Approximate values from a learned model:

Calculations on a (110) slab of BPd₆Zn (No. 225) with ML-DFT-r2SCAN yield a surface energy of 1.56 J/m². With ML-r2SCAN with HSE06 band edges, we obtain for Al on Hf's site in Pb4HfTi3O12 (I4mm) (remark: further charges may be stable) an ε(0/1-) − Ev of 0.17 eV. With ML-r2SCAN+rVV10, we obtain for CaNd3O4Se2Br (Amm2) (remark: 4f levels left out) a predicted E_gap of 1.71 eV. Calculations on H₂MgO₇V₂ (No. 15) with ML-DFT-r2SCAN yield a hole effective mass of 6.8 m_0. Calculations on a (10-12) slab of As₂BaSn (No. 194) with ML-DFT-r2SCAN yield a work function of 3.63 eV. Calculations on a (010) slab of Ru₅Sc₂Si₃ (No. 36) with ML-DFT-r2SCAN yield a work function of 4.09 eV. With ML-DFT-r2SCAN, we obtain for AsMg₆N₂₈Na₆TaTi₁₄ (No. 2) an incompressibility of 176 GPa. With ML-DFT-r2SCAN, we obtain for Ba₄N₄Ti (No. 2) (for T = 300 K) an isotopically pure lattice thermal conductivity of 1.01 W/(m·K). Calculations on Zn-site Ni in zinc metavanadate (No. 12) with ML-DFT-HSE06 (remark: further charges may be stable) yield an ε(0/1-) − Ev of 3.33 eV. With ML-DFT-r2SCAN, we obtain for a (10-11) slab of Au₂Ir (No. 164) a work function of 5.27 eV. With ML-r2SCAN+rVV10, we obtain for a-(SrO)₀.₄₁₄(BaO)₀.₄₀₂(Sc₂O₃)₀.₁₈₃ (remark: a learned potential made the glass) an elastic modulus (E) of 55 GPa. Calculations on Ni2GaAsO6 (R3) (at 300 K) with ML-r2SCAN+U yield an isotopically pure lattice thermal conductivity of 14.7 W/(m·K). Calculations on Cu₃Ni₅Sn₃V₃Y₁₂ (No. 107) with ML-DFT-r2SCAN yield a shear modulus of elasticity of 36.9 GPa. Calculations on a-(Nb₂O₅)₀.₃₉₉(TiO₂)₀.₆₀₁ with ML-r2SCAN+rVV10 (remark: a learned potential made the glass) yield a formation energy of -3.02 eV atom⁻¹. Calculations on tetragonal Ti₅Si₄ (001) covered by cubic Xe (100) with ML-r2SCAN+rVV10 (remark: this method failed a lab check) yield an ideal work of separation (W_sep) of 0.31 J/m². With ML-DFT-r2SCAN, we obtain for AgAsNb₄O₁₃ (No. 63) a hole effective mass of 11.6 m_0.